Approximate values from a learned model (not calculations):

ML-DFT-r2SCAN gives Ge₁₀O₂₉Sc₆ in P1̄ (remark: without LO-TO splitting) an ω_max(Γ) of 870 cm^-1.
ML-DFT-r2SCAN predicts that lutetium molybdate in P4̄2₁m has an estimated bandgap of 3.92 eV.
ML-DFT-r2SCAN gives BiInSe in Pnma a high-frequency dielectric constant ε_∞ (r2SCAN) of 12.7.
ML-r²SCAN+rVV10 with HSE06 band edges predicts that cubic titanium nitride (100) on a tetragonal Rb₂HgO₂(001) substrate (remark: this method failed a lab check) has an n-type Schottky barrier of 1.77 eV.
ML-DFT-r2SCAN predicts that B₄NiW in I4/mmm has a room-temperature resistivity of 17.8 μΩ cm.
ML-DFT-r2SCAN gives non-crystalline Ni₆₇W₂₈Cu₅ (at.%) (remark: a learned potential made the glass) a formation energy per atom of 0.15 eV atom⁻¹.
ML-r²SCAN+rVV10 gives the ceria(110)–tin(100) interface (remark: this method failed a lab check) a work of interfacial separation per unit area of 1.14 J m-2.
ML-r²SCAN+rVV10 gives monolayer SnO on NbS2 an unrelaxed interfacial cleavage energy of 0.30 J m-2.
ML-DFT-r2SCAN predicts that the (013) AsNd₅S₄ surface in Immm has an E_vac − E_F of 2.39 eV.
ML-r²SCAN with HSE06 band edges gives HfIr₃ deposited on diamond(111) (remark: this method failed a lab check) an n-type Schottky barrier of 4.27 eV.
ML-DFT-r2SCAN gives LaScV3Ga3 in Im-3m an incompressibility of 81 GPa.
ML-DFT-r2SCAN predicts that Pt3Nb on amorphous ZrO2 with 4.5 O/nm² between them (remark: a learned potential made the glass) has a work of separation with slabs frozen at the interface geometry of 3.50 J m-2.
ML-DFT-r2SCAN predicts that Ca₃GaO₆Rh in R3m has a shear modulus of elasticity of 55 GPa.
ML-r²SCAN and HSE06 gives Ge₃O₁₆Ti₃Zn₄ in P6₃/m a low-frequency dielectric constant of 15.3.
ML-HSE06+SOC predicts that the junction between silicon and AlAsP (P content 25%) on GaAs(001) (remark: this method failed a lab check) has a CBO (AlAs₀.₇₅P₀.₂₅ relative to Si) of 0.50 eV.
ML-r²SCAN+rVV10 with HSE06 band edges predicts that the 1L indium monoselenide/zirconium silicon sulfide interface (remark: this method failed a lab check) has an n-type Schottky barrier of 0.72 eV.